Estimates, from a fitted model

Columns: ML-estimated band gap [eV]; ML-estimated polycrystalline bulk modulus [gigapascals]; ML-estimated highest phonon frequency [cm⁻¹]; ML-estimated Debye temperature [K]; ML-estimated dielectric constant
CuIn₀.₉₅Ga₀.₀₅Se₂ | 1.0 56 224 225 11.9
Mn₂Cd₃Ga₈HgS₁₈ | 2.9 51 388 267 9.9
PtTe8S4F12 | 2.1 17.8 590 157 10.9
CdTe₀.₉O₀.₁ | 1.2 44.2 271 157 11.2
Ag₄TeS₅ | 1.3 48.2 314 193 16.6
Rb₂Pb₃Ir₃O₉F₂ | 1.0 65 731 211 19.1
K2RbInI6 | 2.3 10.1 176 102 6.9
AgCSe₀.₁₅N₀.₈₅ | 3.6 28.6 2067 168 6.9
Cu₀.₆₀₇₅Ag₀.₀₆₇₅Al₀.₆₂Ge₀.₃₆₅S₂ | 2.6 65 484 339 8.7
Na₂Zn₀.₁₂Be₃.₈₈Al₄O₁₁ | 6.8 106 1042 691 7.1
Na₂Sc₄S₇ | 2.4 61 365 375 15.7
Bi₉S₅.₉₄W₀.₀₆O₇.₅ | 1.4 64 502 210 171
AlSiAgTe₄ | 1.7 32.1 378 189 10.8
Ca₁.₉₈Ba₀.₀₂Sb₂S₅ (P2₁/c, No. 14) | 1.9 36.0 343 253 23.4
Tl5Ti6CuSe27 | 0.77 28.5 326 172 30.5
Ba₂Ti₄O₉F₂ | 3.2 110 881 447 37.9
Mg₃As₁.₂₇Bi₀.₇₃ | 0.52 48.0 277 241 25.7
InCdPTe | 1.2 54 301 207 12.2
S₀.₉₅Se₀.₀₅B₂ | 2.7 109 1085 803 8.2
LiVCaO₄ | 3.6 71 890 484 9.1
CeSO | 2.2 104 497 353 15.4
Ga0.75In0.25P (F-43m) | 2.2 82 371 397 11.5
Sr3Er2(PS4)4 | 3.1 38.1 579 263 10.4
Sr2Mn2Sb2O | 0.70 49.4 391 247 17.9